## Cd2KSb2 (P4/nmm)
ML-r²SCAN+rVV10 results
plasmonic quality −ε1/ε2 at 633 nm: 0.0

## La5H4Si (P4/mmm)
ML-r2SCAN meta-GGA results
elastic constant (C44): 28 GPa

## Co15Ga2Mn2Pt5Si2W6 (Pm)
ML-r2SCAN meta-GGA results
largest atomic moment: 3.6 μB

## Ag2ZnGeTe4 (I-42m)
ML-r²SCAN+rVV10 results
elastic constant (C11): 60 GPa